| crystal | method | areal energy density of the interface [J/m^2] |
|---|---|---|
| IrTe$_2$ contact on In$_2$AsP (110) | ML-r2SCAN | 0.53 |
| La contact on c-BN (110) | ML-r2SCAN | 1.87 |
| HfSi$_2$ contact on H-terminated diamond (111) | ML-r2SCAN | 0.54 |
| Ag contact on Ga$_2$AsSb (110) | ML-r2SCAN | 0.66 |
| LaZn$_5$ contact on AlP (001) | ML-r2SCAN | 0.39 |
| TiIr contact on AlP (001) | ML-r2SCAN | 0.76 |
| EuSi$_2$ contact on AlGaSb$_2$ (001) | ML-r2SCAN | 0.02 |
| YNi$_5$ contact on AlGaN$_2$ (10-10) | ML-r2SCAN | 1.14 |
| NbB2 on GaAs(001) | ML-r2SCAN | 1.38 |
| Nb$_3$Ga$_2$ contact on CdS (10-10) | ML-r2SCAN | 0.54 |
| NbSi$_2$ contact on CdS (0001) | ML-r2SCAN | 1.19 |
| PtSn contact on GaAs (110) | ML-r2SCAN | 0.84 |
| Zr$_2$Pd contact on ZnSe (001) | ML-r2SCAN | -0.24 |
| LaRh$_3$ contact on AlAs (001) | ML-r2SCAN | -0.24 |
| Zr$_6$FeAl$_2$ contact on AlGaN$_2$ (10-10) | ML-r2SCAN | 0.00 |
| Zr2Pd on ZnS(110) | ML-r2SCAN | -0.46 |
| AuZn on In2AsP(110) | ML-r2SCAN | 0.57 |
| VPd$_2$ contact on AlN (000-1) | ML-r2SCAN | 2.08 |
| Na contact on CdZnTe$_2$ (110) | ML-r2SCAN | -2.48 |
| α-FeSi2 on InP(001) | ML-r2SCAN | 1.71 |
| MoNi$_3$ contact on AlN (0001) | ML-r2SCAN | 2.60 |
| Ni$_3$B contact on 6H-SiC (0001) | ML-r2SCAN | 1.48 |
| CoSn$_2$ contact on InGaAs$_2$ (001) | ML-r2SCAN | 0.63 |
| Ni$_3$Si contact on H-terminated diamond (100) | ML-r2SCAN | 2.18 |
| VH$_2$ contact on SiGe (110) | ML-r2SCAN | 1.15 |
| In contact on Ga$_2$AsP (001) | ML-r2SCAN | 0.39 |
| Ni contact on AlGaSb$_2$ (001) | ML-r2SCAN | 0.44 |
| CoSi contact on InAs (100) | ML-r2SCAN | 1.74 |
| NiAs contact on ZnS (110) | ML-r2SCAN | 1.14 |
| WB contact on ZnO (10-10) | ML-r2SCAN | 2.06 |
| Pt$_5$Ga$_3$ contact on ZnO (10-10) | ML-r2SCAN | 0.85 |
| Sc$_2$Pt contact on CdTe (001) | ML-r2SCAN | -0.23 |